compound & symmetry & case & theory & remark & (+1/0) charge transition level above the VBM [eV] \\
\hline
BaCaV$_{2}$O$_{7}$ & P-1 & substitutional W on the vanadium site & ML-r2SCAN with HSE06 band edges & further charges may be stable & 3.77 \\
molybdenum(IV) telluride (MoTe$_{2}$) & R3m & H in an interstitial position & ML-r2SCAN+rVV10 with HSE06 band edges & further charges may be stable & 1.00 \\
tribarium silicate (Ba$_{3}$SiO$_{5}$) & I4/mcm & substitutional F on the O site & ML-r2SCAN with HSE06 band edges & further charges may be stable & 4.72 \\
C$_{5}$H$_{7}$N$_{5}$O$_{6}$ & P-1 & O-site vacancy & ML-HSE06 & further charges may be stable & 0.53 \\
tungsten(IV) sulfide (WS$_{2}$) & R3m & substitutional Ta on the W site & ML-r2SCAN+rVV10 with HSE06 band edges & further charges may be stable & 0.01 \\
Bi$_{2}$O$_{2}$(SeO$_{4}$) & C2/c & O self-interstitial & ML-r2SCAN with HSE06 band edges & further charges may be stable & 0.83 \\
Sr$_{2}$CaWO$_{6}$ & I4/m & Sr antisite on the Ca site & ML-r2SCAN with HSE06 band edges & further charges may be stable & 1.11 \\
Al$_{5}$SnAs$_{3}$Te & Cm & As antisite on the Al site & ML-HSE06 & further charges may be stable & 0.62 \\
InGa$_{2}$As$_{3}$ & Cc & substitutional Sb on the In site & ML-r2SCAN+rVV10 with HSE06 band edges & further charges may be stable & 0.90 \\
RbHfF$_{5}$ & Cmce & substitutional Sr on the Rb site & ML-HSE06 & further charges may be stable & 7.98 \\
Ca$_{2}$Pd$_{3}$O$_{8}$ & C2/m & substitutional F on the O site & ML-HSE06 & further charges may be stable & 1.41 \\
dibarium germanate (Ba$_{2}$GeO$_{4}$) & Pnma & Ge self-interstitial & ML-HSE06 & further charges may be stable & 3.79 \\